Estimates from a network trained on simulations for real and hypothetical materials (not simulated directly)

| Crystal | Method | Remark | Estimated Tauc-plot optical bandgap [eV] |
|---|---|---|---|
| germanium-antimony-tellurium glass (34 at.% Ge, 30 at.% Sb and 36 at.% Te) | ML-r2SCAN with HSE06's shift | a learned potential made the glass; this method failed a lab check | 0.32 |
| amorphous Si78Al22 oxide | ML-r2SCAN with HSE06's shift | a learned potential made the glass; this method failed a lab check | 6.88 |
| amorphous Mg62B38 oxynitride with 15% N | ML-r2SCAN with HSE06's shift | a learned potential made the glass; this method failed a lab check | 5.09 |
| amorphous Si64Ti27B9 oxide | ML-r2SCAN with HSE06's shift | a learned potential made the glass; this method failed a lab check | 4.86 |
| Nb19.4Al9.4P2.5O68.8 glass | ML-r2SCAN with HSE06's shift | a learned potential made the glass; this method failed a lab check | 4.33 |
| amorphous Ti48Al28Ta24 oxide | ML-r2SCAN with HSE06's shift | a learned potential made the glass; this method failed a lab check | 4.23 |
| Si21.4Al10.7B9.1O31.1N27.6 glass | ML-r2SCAN with HSE06's shift | a learned potential made the glass; this method failed a lab check | 5.18 |
| amorphous Ta65Al31Ti4 oxide | ML-r2SCAN with HSE06's shift | a learned potential made the glass; this method failed a lab check | 4.69 |
| Si35.9Mg5.8O19.2N39 glass | ML-r2SCAN with HSE06's shift | a learned potential made the glass; this method failed a lab check | 4.90 |
| Hf19.5Si6.6Te5.3Ta1.7O66.9 glass | ML-r2SCAN with HSE06's shift | a learned potential made the glass; this method failed a lab check | 4.51 |
| Hf21.1La9.8Zr8.2O35.9N25 glass | ML-r2SCAN with HSE06's shift | a learned potential made the glass; this method failed a lab check | 3.29 |
| amorphous As65B35 oxide | ML-r2SCAN with HSE06's shift | a learned potential made the glass; this method failed a lab check | 5.00 |